Machine-learning estimates, not calculations

Cmcm HfTe5(021) on Im-3m Ta(110)
functional: surrogate r2SCAN+rVV10
work of separation per unit area: 2.25 J m⁻²